Rough figures, taken from calculations and perturbed at random

Task: estimate the approximate HSE06 result for Sn in place of one Hf atom beside substitutional Al on the Hf sublattice in baddeleyite-type HfO2 (remark: the host may rearrange around Al_Hf–Sn_Hf(+1)).
Answer: +1/0 level, VBM-referenced 0.32 eV